Machine-learning estimates, not calculations

| Crystal | Functional | Remark | Result |
|---|---|---|---|
| PdCu₃(100) on top of Pt(100) | ML-predicted r2SCAN+rVV10 | - | ideal work of separation (W_sep) 4.21 J m⁻² |
| Nb₃B₄(101) on top of Ti₅Si₃(10-10) | ML-predicted r2SCAN+rVV10 | - | ideal work of separation (W_sep) 4.87 J m⁻² |
| CuGaSe₂(103) on top of Ag₂ZnSnS₄(103) | ML-predicted r2SCAN+rVV10 | - | ideal work of separation (W_sep) 1.39 J m⁻² |
| Bi₄Se₃(0001) on top of WC(10-11) | ML-predicted r2SCAN+rVV10 | - | ideal work of separation (W_sep) 2.06 J m⁻² |
| cubic TaN(100) on top of PrOBr(001) | ML-predicted r2SCAN+rVV10 | this method failed a lab check: work of separation | ideal work of separation (W_sep) 0.45 J m⁻² |
| PtGe₂(110) on top of Bi₂O₂Se(101) | ML-predicted r2SCAN+rVV10 | this method failed a lab check: work of separation | ideal work of separation (W_sep) 0.53 J m⁻² |
| Fe(110)/Mo₂C(101) interface | ML-predicted r2SCAN+rVV10 | this method has passed no lab check, and failed one on pairs that react | separation work 4.35 J m⁻² |
| Cu3Au(111) on TiAl-ended Ti3AlN(111) (antiperovskite structure) | ML-predicted r2SCAN+rVV10 | this method has passed no lab check, and failed one on pairs that react | separation work 3.56 J m⁻² |
| Pt₂Si(101) on top of Ir₄Si₅(001) | ML-predicted r2SCAN+rVV10 | - | ideal work of separation (W_sep) 3.21 J m⁻² |
| Co₂AlSi₂(0001) on top of Ru(10-10) | ML-predicted r2SCAN+rVV10 | - | ideal work of separation (W_sep) 4.52 J m⁻² |
| Sr₂Ge(100) on top of ferroelectric orthorhombic HfO₂(100) | ML-predicted r2SCAN+rVV10 | - | ideal work of separation (W_sep) 0.9 J m⁻² |
| ScVO₄(100) on top of Mg₂Si(110) | ML-predicted r2SCAN+rVV10 | - | ideal work of separation (W_sep) 1.34 J m⁻² |
| TaS₃(10-1) on top of HfH₂(112) | ML-predicted r2SCAN+rVV10 | - | ideal work of separation (W_sep) 2.25 J m⁻² |
| Mo₂N(001) on top of SiB₃(100) | ML-predicted r2SCAN+rVV10 | this method failed a lab check: work of separation | ideal work of separation (W_sep) 3.64 J m⁻² |
| SrTl(111) on top of VN(100) | ML-predicted r2SCAN+rVV10 | - | ideal work of separation (W_sep) 1.11 J m⁻² |
| Ir₃Si(001) on top of SrN₂O₆(100) | ML-predicted r2SCAN+rVV10 | this method failed a lab check: work of separation | ideal work of separation (W_sep) 1.8 J m⁻² |
| InNbO₄(110) on top of TiNiSn(110) | ML-predicted r2SCAN+rVV10 | - | ideal work of separation (W_sep) 1.81 J m⁻² |
| Pmc21 AlInN2(100) [wurtzite (11-20)] on Fm-3m CaF2(110) | ML-predicted r2SCAN+rVV10 | - | ideal work of separation (W_sep) 1.23 J m⁻² |
| Nb₃Au(100) on top of NbSb₂(20-1) | ML-predicted r2SCAN+rVV10 | - | ideal work of separation (W_sep) 2.75 J m⁻² |
| Ti(0001) on top of Si(110) | ML-predicted r2SCAN+rVV10 | this method failed a lab check: work of separation | ideal work of separation (W_sep) 3.94 J m⁻² |
| Pnma IrSi(010) on P-3m1 Ag2F(01-11) | ML-predicted r2SCAN+rVV10 | - | ideal work of separation (W_sep) 2.04 J m⁻² |
| Pt(111) on top of Rb₂TeCl₆(111) | ML-predicted r2SCAN+rVV10 | this method failed a lab check: work of separation | ideal work of separation (W_sep) 0.5 J m⁻² |
| PtSn₂(111) on top of K₂PtCl₄(100) | ML-predicted r2SCAN+rVV10 | this method failed a lab check: work of separation | ideal work of separation (W_sep) 0.27 J m⁻² |
| HfRu(100) on top of Ir(111) | ML-predicted r2SCAN+rVV10 | - | ideal work of separation (W_sep) 5.9 J m⁻² |
| P4/mbm Nb3B2(100) on Pm-3m MgPd(110) | ML-predicted r2SCAN+rVV10 | - | ideal work of separation (W_sep) 2.8 J m⁻² |
| Ir₃Ge₇(100) on top of Ba₂Nb₅O₉(001) | ML-predicted r2SCAN+rVV10 | - | ideal work of separation (W_sep) 1.45 J m⁻² |
| PtTe₂(0001) on top of hexagonal CdS(11-20) | ML-predicted r2SCAN+rVV10 | this method failed a lab check: work of separation | ideal work of separation (W_sep) 0.29 J m⁻² |
| Al(111) on top of TmIn₃(111) | ML-predicted r2SCAN+rVV10 | - | ideal work of separation (W_sep) 1.58 J m⁻² |
| hexagonal NbN(10-10) on top of Pt₂Si(100) | ML-predicted r2SCAN+rVV10 | - | ideal work of separation (W_sep) 1.85 J m⁻² |
| Co₂MnGa(110) on top of Pt(111) | ML-predicted r2SCAN+rVV10 | - | ideal work of separation (W_sep) 4.71 J m⁻² |
| SrBi₂O₄(100) on top of OsAl₂(001) | ML-predicted r2SCAN+rVV10 | - | ideal work of separation (W_sep) 1.02 J m⁻² |
| Hf₂Ge(211) on top of LaMg₂(110) | ML-predicted r2SCAN+rVV10 | - | ideal work of separation (W_sep) 2.21 J m⁻² |